# A fitted model's guesses for known or invented materials (not first-principles results)

When cubic Cu<sub>3</sub>NbS<sub>4</sub>(100) deposited on tetragonal InGaP<sub>2</sub>(001) [zincblende (100)] is calculated with ML-r2SCAN+rVV10 with HSE06 band edges, the valence offset (film less substrate) is -1.41 eV.
We ran ML-r2SCAN+rVV10 with HSE06 band edges on I4/mmm In(001) on Pmn21 Te2SO7(010) (remark: this method failed a lab check) and found that its electron barrier is 0.55 eV.
We ran ML-r2SCAN+rVV10 on a ScSbTe(011) slab (Pnma) and found that its work function is 4.71 eV.
When ordered HfGe<sub>1.5</sub>Si<sub>0.5</sub> (Pmma) is calculated with ML-DFT-PBEsol, the resistivity at 300 K is 20.8 μΩ cm.
We ran ML-DFT-r2SCAN on Ca2LaPt (P4/nmm) and found that its shear modulus is 14.5 GPa.
When β-Al<sub>0.25</sub>In<sub>0.25</sub>Ga<sub>1.5</sub>O<sub>3</sub>/β-(Al<sub>x</sub>In<sub>1−x</sub>)<sub>2</sub>O<sub>3</sub> (x = 0.75), strained to β-AlGaO<sub>3</sub> (−201) is calculated with an ML model of a dielectric-dependent hybrid with spin–orbit coupling (remark: this method failed a lab check), the electron barrier from the first layer into the second is 0.87 eV.
When tetragonal TaO<sub>2</sub>(100)/cubic La<sub>2</sub>Hf<sub>2</sub>O<sub>7</sub>(110) is calculated with ML-r2SCAN+rVV10 (remark: this method failed a lab check), the work of separation is 1.20 J/m².
When SrTiO<sub>3</sub>/KNb<sub>x</sub>Sb<sub>1−x</sub>O<sub>3</sub> (x = 0.25), strained to K<sub>0.5</sub>Na<sub>0.5</sub>TaO<sub>3</sub> (001) is calculated with an ML model of a dielectric-dependent hybrid with spin–orbit coupling (remark: this method failed a lab check), the hole barrier from the first layer into the second is 0.78 eV.